README: all listed values are machine-learned estimates of what the stated method would give and should not be cited as calculations or measurements. Some random noise has been added.

The ML-predicted HSE06 defect-pair binding energy for a substitutional Pt atom next to Bi substituting for Ge in Ge (remark: all defects neutral) is about 0.9 eV.
Next is Be at a site normally held by Zn with the C_i defect as its nearest neighbour in zinc-blende ZnTe, where ML-predicted HSE06 puts the pair binding energy (energy of the isolated neutral defects minus that of the neutral pair) at 1.1 eV.
When interstitial Cr in the first coordination shell of an interstitial Pd atom in WSe2 (P63/mmc) is treated with ML-predicted HSE06, the pair binding energy (energy of the isolated neutral defects minus that of the neutral pair) is 0.57 eV.
The ML-predicted HSE06 result for the binding energy (drop in energy from two distant neutral defects to one neutral pair) of Si occupying one S site with one Ca atom in place of a host W atom as its nearest neighbour in monolayer WS2 is about 0.9 eV.
The ML-predicted HSE06 neutral binding energy (referenced to the two isolated neutral defects, positive if pairing is favoured) for substitutional Ni on the Hf site and a single Fe interstitial in adjacent positions in the monoclinic HfO2 lattice is 6.06 eV.
[ML-predicted r2SCAN] The work of separation for the Mo(110)/rock salt-type CaO(110) junction incorporating 13.9 atoms of S per square nanometre (remark: not checked against measurements) is 0.7 J/m2.
The table lists the ML-predicted HSE06 pair binding energy (neutral charge states, negative if unbound) for a pair of adjacent defects in SiGe (F-43m) comprising an interstitial B atom and an extra W atom between lattice sites as 1.7 eV.
Our ML-predicted r2SCAN estimate of the dopant segregation energy (positive if the dopant prefers the semiconductor interior to every interface site) for a single Sn atom replacing Si in the interfacial region of Zr5Si3/Si(111) (remark: an idealized interface) is -0.5 eV.
If ML-predicted HSE06 is used for a vacancy whose nearest neighbours include three As and one B in germanium, the resulting cluster binding energy (isolated neutral vacancy and dopants minus the neutral cluster) is about 5.19 eV.
In this work, the energy of segregation (dopant at the optimal interface site minus dopant in the semiconductor) for TiCu2Al on Si(111) with one N atom in place of a host Si atom at the interface (remark: an idealized interface) at the ML-predicted r2SCAN level is -3.4 eV.
